According to ML-r2SCAN+rVV10, Tl2UPu2Se6 (No. 12) has a C11 of 61 GPa.
According to ML-DFT (r2SCAN), Y3Ge4 (No. 71) has a C11 of 139 GPa.
At the ML-r2SCAN+rVV10 level, Pu3TeS5 (No. 156) shows a C11 of 102 GPa.
According to ML-DFT (r2SCAN), CaLaRh2 (No. 123) has a C11 of 124 GPa.
At the ML-DFT (r2SCAN) level, DyAuIn (No. 62) shows a C11 of 139 GPa.
According to ML-DFT (r2SCAN), Li2HfAlAgF9 (No. 2) has a C11 of 93 GPa.
At the ML-DFT (r2SCAN) level, Zr3PtAu2W3 (P-62m) shows a C11 of 311 GPa.
At the ML-DFT (r2SCAN) level, Ho3Ni6Ga2 (No. 229) shows a C11 of 173 GPa.
At the ML-DFT (r2SCAN) level, CaLaZnIr (No. 38) shows a C11 of 89 GPa.
At the ML-DFT (r2SCAN) level, MgMo4Li5 (No. 123) shows a C11 of 164 GPa.
At the ML-DFT (r2SCAN) level, Lu2La4O9 (No. 165) shows a C11 of 221 GPa.
According to ML-DFT (r2SCAN), SrZn2Ag2Sn2 (R-3m) has a C11 of 110 GPa.
At the ML-DFT (r2SCAN) level, SnMnCo (No. 74) shows a C11 of 184 GPa.
According to ML-r2SCAN+rVV10, LaYSSe (R3m) has a C11 of 132 GPa.
According to ML-r2SCAN+U, Sn7(HAsO4)4(AsO4)2 (No. 2) has a C11 of 54 GPa.
According to ML-DFT (r2SCAN), ScAlN3 (No. 63) has a C11 of 328 GPa.